Neural-network predictions for materials that may not exist:

[ML-r2SCAN+U] lutetium nickel oxide (Lu2NiO4) (P21/c): hole effective mass m_h* = 3.4 m₀
[ML-DFT (r2SCAN)] Ba12Zn2CuNiRu2 (Cm): predicted band gap E_g = 0.00 eV
[ML-r2SCAN+rVV10] Ta3Ga3O2F22(101) (I-42d), from the bulk band edges: ionization potential (IP) = 9.91 eV
[ML-r2SCAN with hybrid band edges] Ba0.7Hf0.3O1.3/4H-SiC (remark: a learned potential made the glass; this method failed a lab check): conduction band discontinuity (Ba0.7Hf0.3O1.3 minus 4H-SiC) = -0.02 eV